These calculated values have been blurred a little, so none is exact

## 4H-SiC (space group P63mc), vanadium (V, which isn't a vacancy) on Si's site next to interstitial C
approximate hybrid DFT (HSE06) results
E(+1/+2) - E_VBM: 0.68 eV

## baddeleyite (ZrO2), Mg replacing a Zr atom beside Ca substituting for Zr
approximate HSE06 results
remark: the host may rearrange around Ca_Zr–Mg_Zr(0); the host may rearrange around Ca_Zr(0)
binding energy for all-neutral constituents: 0.63 eV

## HfZrO4 (space group Pc), nearest-neighbor pair of Ta substituting for Hf and F substituting for O, an ordered alloy
approximate HSE06 results
+2/+1 thermodynamic level (from VBM): 4.21 eV

## monoclinic HfO2, vacant Hf site paired with one H atom in an interstitial position at nearest-neighbour distance
approximate HSE06 results
remark: the host may rearrange around v_Hf–H_i(+1); the host may rearrange around v_Hf(0)
binding energy (positive if they attract) (v_Hf(0) + H_i(+1) → v_Hf–H_i(+1)): 0.54 eV